Compound; Functional; Remark; Electron barrier [eV]
Co(111) (Fm-3m) contact to Na3P(10-10) (P63/mmc); ML-r2SCAN+rVV10 with HSE06 band edges; this method failed a lab check; -0.09
Cmce Ga(001) on F-43m BeTe(110); ML-r2SCAN+rVV10 with HSE06 band edges; this method failed a lab check; 1.54
Nb(110) (Im-3m) contact to HfZrO4(001) (P-1) [baddeleyite (001)]; ML-r2SCAN+rVV10 with HSE06 band edges; this method failed a lab check; 1.08
TaS3(10-1) (P21/m) contact to SrZnO2(001) (Pnma); ML-r2SCAN+rVV10 with HSE06 band edges; this method failed a lab check; 1.39
ZrH2(101) (I4/mmm) contact to In4Sn3O12(01-1) (P-1); ML-r2SCAN+rVV10 with HSE06 band edges; this method failed a lab check; -0.63
P63/mmc Ti(10-11) on I4/mcm Ba3SiO5(001), fit 3; ML-r2SCAN+rVV10 with HSE06 band edges; this method failed a lab check; 1.84
CuAl(11-2) (C2/m) contact to NbO2(101) (I41/a); ML-r2SCAN+rVV10 with HSE06 band edges; this method failed a lab check; 0.36
TiRe(110) (Pm-3m) contact to CaWO4(001) (I41/a); ML-r2SCAN+rVV10 with HSE06 band edges; this method failed a lab check; 1.03
Pt2Si(100) (I4/mmm) contact to BaTiO3(11-20) (R3m); ML-r2SCAN+rVV10 with HSE06 band edges; this method failed a lab check; 0.37
HoMg(111) (Pm-3m) contact to LiI(100) (Fm-3m); ML-r2SCAN+rVV10 with HSE06 band edges; "this method failed a lab check; 4f levels left out"; 1.38
TiN(100) (Fm-3m) contact to BaZnF4(110) (Cmc21), fit 2; ML-r2SCAN+rVV10 with HSE06 band edges; this method failed a lab check; 1.29
NiSi(111) (Pnma) contact to Ag2SiO3(001) (P212121); ML-r2SCAN+rVV10 with HSE06 band edges; this method failed a lab check; 0.44
Ti4O5(100) (I4/m) contact to CaNb2O4(010) (Pbcm); ML-r2SCAN+rVV10 with HSE06 band edges; this method failed a lab check; 1.81
Nb5B6(010) (Cmmm) contact to Sr3BiN(100) (Pm-3m); ML-r2SCAN+rVV10 with HSE06 band edges; this method failed a lab check; 0.19
V2AlC(0001) (P63/mmc) contact to InAs(110) (F-43m), fit 2; ML-r2SCAN+rVV10 with HSE06 band edges; this method failed a lab check; -0.51
NiAl(110) (Pm-3m) contact to K2Se(111) (Fm-3m); ML-r2SCAN+rVV10 with HSE06 band edges; this method failed a lab check; 2.28
P63/mmc PtSb(10-11) on P4mm PbTiO3(210); ML-r2SCAN+rVV10 with HSE06 band edges; this method failed a lab check; 1.19
I41/amd YSi2(101) on P-3m1 CaI2(0001); ML-r2SCAN+rVV10 with HSE06 band edges; this method failed a lab check; 0.66
Pd(110) (Fm-3m) contact to Ba3In2O6(001) (I4/mmm), fit 2; ML-r2SCAN+rVV10 with HSE06 band edges; this method failed a lab check; 0.10
P63/mmc Nd(0001) on R-3m SnSb2Te4(0001); ML-r2SCAN+rVV10 with HSE06 band edges; "this method failed a lab check; 4f levels left out"; -0.08
I41md TaAs(103) on R-3m LaCuO2(01-12); ML-r2SCAN+rVV10 with HSE06 band edges; this method failed a lab check; 1.78
Ni(111) (Fm-3m) contact to PbF2(110) (Fm-3m); ML-r2SCAN+rVV10 with HSE06 band edges; this method failed a lab check; 1.99
Nb2C(201) (Pnma) contact to Cu2CdSiSe4(110) (Pmn21); ML-r2SCAN+rVV10 with HSE06 band edges; this method failed a lab check; 0.43
Fm-3m Ag(110) on Pnma BaH2(100); ML-r2SCAN+rVV10 with HSE06 band edges; this method failed a lab check; 1.47
NbIr3(100) (Pm-3m) contact to Y2Ge2O7(001) (P43212); ML-r2SCAN+rVV10 with HSE06 band edges; this method failed a lab check; 1.32
P63/mcm Ti5Si3(10-10) on Pm-3m RbAu(110); ML-r2SCAN+rVV10 with HSE06 band edges; this method failed a lab check; -0.25
Re(0001) (P63/mmc) contact to B6O(10-11) (R-3m); ML-r2SCAN+rVV10 with HSE06 band edges; this method failed a lab check; 1.20
MoO2(101) (P42/mnm) contact to Sb2S3(101) (Pnma); ML-r2SCAN+rVV10 with HSE06 band edges; this method failed a lab check; 0.39
CoSi(110) (P213) contact to Ca4Bi2O(001) (I4/mmm); ML-r2SCAN+rVV10 with HSE06 band edges; this method failed a lab check; 0.78
NbP(103) (I41md) contact to SrAl4O7(100) (C2/c); ML-r2SCAN+rVV10 with HSE06 band edges; this method failed a lab check; 2.21
Cmcm LaRh(010) on Pmn21 Cu2MgSiSe4(110); ML-r2SCAN+rVV10 with HSE06 band edges; this method failed a lab check; 0.60
Co(100) (Fm-3m) contact to MgO(100) (Fm-3m); ML-r2SCAN+rVV10 with HSE06 band edges; this method failed a lab check; 3.18